Surrogate-model predictions

Q: What does surrogate r2SCAN+rVV10 give for an Ag3Sn (021)/beryllium silicon nitride (100) stack (remark: this method failed a lab check: work of separation)?
A: The work of separation per unit area is 1.66 J/m².

Task: estimate the surrogate r2SCAN+rVV10 result for I41/a CaZnF4(101) on C2/c GdNbO4(110).
Answer: work of separation per unit area 1.91 J/m²

Task: estimate the surrogate r2SCAN+rVV10 result for a TaMoN (001)/tantalum oxynitride (100) stack (remark: this method failed a lab check: work of separation).
Answer: work of separation per unit area 1.56 J/m²

Q: What does surrogate r2SCAN+rVV10 give for an osmium (10-11)/SrSi6N8 (010) stack (remark: this method failed a lab check: work of separation)?
A: The work of separation per unit area is 2.9 J/m².

Task: estimate the surrogate r2SCAN+rVV10 result for a tungsten monoboride (001)/Pd2Ge (10-10) stack.
Answer: work of separation per unit area 3.21 J/m²

Q: What does surrogate r2SCAN+rVV10 give for a vanadium nitride (100)/hexagonal cobalt (10-10) stack?
A: The work of separation per unit area is 2.88 J/m².

Task: estimate the surrogate r2SCAN+rVV10 result for a copper (111)/YNiBi (100) stack (remark: this method failed a lab check: work of separation).
Answer: work of separation per unit area 2.13 J/m²

Q: What does surrogate r2SCAN+rVV10 give for a TbHg (100)/barium selenide (100) stack (remark: this method failed a lab check: work of separation)?
A: The work of separation per unit area is 0.89 J/m².

Task: estimate the surrogate r2SCAN+rVV10 result for Ta-terminated tantalum nitride (10−12) (tungsten carbide type) with a lanthanum (111) overlayer (remark: this method has passed no lab check, and failed one on pairs that react).
Answer: interface separation energy 2.69 J/m²

Task: estimate the surrogate r2SCAN+rVV10 result for a tantalum phosphide (001)/niobium tetratelluride (100) stack.
Answer: work of separation per unit area 2.33 J/m²

Q: What does surrogate r2SCAN+rVV10 give for a vanadium diboride (10-12)/barium hydride chloride (001) stack (remark: this method failed a lab check: work of separation)?
A: The work of separation per unit area is 0.8 J/m².

Task: estimate the surrogate r2SCAN+rVV10 result for tantalum nitride (110) (rock salt type) with an Al3Sc (111) overlayer (remark: this method has passed no lab check, and failed one on pairs that react).
Answer: interface separation energy 3.29 J/m²

Task: estimate the surrogate r2SCAN+rVV10 result for a Cu2CdGeTe4 (110)/gallium antimonide (110) stack.
Answer: work of separation per unit area 0.73 J/m²

Q: What does surrogate r2SCAN+rVV10 give for a tantalum diarsenide (20-1)/SrCuAs (10-12) stack (remark: this method failed a lab check: work of separation)?
A: The work of separation per unit area is 1.54 J/m².

Task: estimate the surrogate r2SCAN+rVV10 result for a tetragonal yttrium disilicide (101)/magnesium niobate (100) stack (remark: this method failed a lab check: work of separation).
Answer: work of separation per unit area 1.65 J/m²

Task: estimate the surrogate r2SCAN+rVV10 result for a LaMg (111)/Bi4Se3 (0001) stack.
Answer: work of separation per unit area 2.84 J/m²

Q: What does surrogate r2SCAN+rVV10 give for a potassium iodide (100)/titanium trisulfide (001) stack?
A: The work of separation per unit area is 0.24 J/m².

Task: estimate the surrogate r2SCAN+rVV10 result for a Ti6O (10-10)/ditantalum nitride (0001) stack.
Answer: work of separation per unit area 4.69 J/m²

Task: estimate the surrogate r2SCAN+rVV10 result for P6/mmm MgB2(0001) on P63/mmc NbSe2(0001).
Answer: work of separation per unit area 1.61 J/m²

Q: What does surrogate r2SCAN+rVV10 give for a Co2FeAl (111)/LaPd3 (111) stack?
A: The work of separation per unit area is 2.88 J/m².

Q: What does surrogate r2SCAN+rVV10 give for P-31m Ta2N(0001) on P-3m1 PtS2(0001) (remark: this method failed a lab check: work of separation)?
A: The work of separation per unit area is 3.04 J/m².

Task: estimate the surrogate r2SCAN+rVV10 result for Im-3m W(110) on Fm-3m Li2Te(110) (remark: this method failed a lab check: work of separation).
Answer: work of separation per unit area 1.39 J/m²

Task: estimate the surrogate r2SCAN+rVV10 result for a LaRh2 (111)/tetrairon nitride (111) stack.
Answer: work of separation per unit area 3.12 J/m²

Q: What does surrogate r2SCAN+rVV10 give for a Nb2AlC (0001)/SrSn2As2 (0001) stack?
A: The work of separation per unit area is 1.97 J/m².

Q: What does surrogate r2SCAN+rVV10 give for a Ta4AlC3 (0001)/tantalum dioxide (110) stack?
A: The work of separation per unit area is 2.89 J/m².

Task: estimate the surrogate r2SCAN+rVV10 result for a Zr3AlN (001)/cobalt monoboride (001) stack.
Answer: work of separation per unit area 3.93 J/m²

Q: What does surrogate r2SCAN+rVV10 give for a Pd4Se (100)/BaAu2P4 (001) stack (remark: this method failed a lab check: work of separation)?
A: The work of separation per unit area is 2.77 J/m².

Q: What does surrogate r2SCAN+rVV10 give for a discandium carbide (0001)/tantalum ditelluride (20-1) stack?
A: The work of separation per unit area is 2.02 J/m².

Q: What does surrogate r2SCAN+rVV10 give for a Mo3Ge (100)/Mo3Ga (100) stack?
A: The work of separation per unit area is 5.3 J/m².

Q: What does surrogate r2SCAN+rVV10 give for P63/mmc ScTe(10-13) on P-6m2 MoP(0001)?
A: The work of separation per unit area is 2.98 J/m².

Q: What does surrogate r2SCAN+rVV10 give for a fcc cobalt (111)/dicalcium silicide (100) stack (remark: this method failed a lab check: work of separation)?
A: The work of separation per unit area is 1.3 J/m².

Task: estimate the surrogate r2SCAN+rVV10 result for a gallium arsenide (111)B/lanthanum oxysulfide (0001) stack.
Answer: work of separation per unit area 0.98 J/m²